Estimates for ideal, clean interfaces

Fm-3m Pb(100) on Fm-3m Li2S(110) was studied in estimated r2SCAN+rVV10 (remark: this method failed a lab check: work of separation), where its work of separation equals 0.39 J/m².

Within estimated r2SCAN+rVV10, the Pm-3m LuPd(110)/Pm-3m potassium magnesium hydride (110) interface (remark: this method failed a lab check: work of separation) is found to have a work of separation of 1.24 J/m².

the P21/m zirconium tritelluride (10-1)/I-42d zinc germanium phosphide (101) interface was studied in estimated r2SCAN+rVV10 (remark: this method failed a lab check: work of separation), where its work of separation equals 0.64 J/m².

Within estimated r2SCAN+rVV10, the R-3m PdCoO2(01-15)/Fm-3m potassium chloride (100) interface (remark: this method failed a lab check: work of separation) is found to have a work of separation of 0.57 J/m².

the P4/mmm potassium tetrachloropalladate(II) (001)/P42/mcm silver hexafluorotantalate (001) interface was studied in estimated r2SCAN+rVV10, where its work of separation equals 0.73 J/m².

Within estimated r2SCAN+rVV10, the Cmcm silver copper sulfide (010)/I41/amd BaCu2O2(001) interface is found to have a work of separation of 0.83 J/m².

the Pm-3m ZrRh3(110)/Pm-3m Ca3PN(110) interface was studied in estimated r2SCAN+rVV10 (remark: this method failed a lab check: work of separation), where its work of separation equals 2.43 J/m².

Within estimated r2SCAN+rVV10, the P-3m1 silicon ditelluride (10-10)/P-3m1 lanthanum oxide (0001) interface (remark: this method failed a lab check: work of separation) is found to have a work of separation of 0.31 J/m².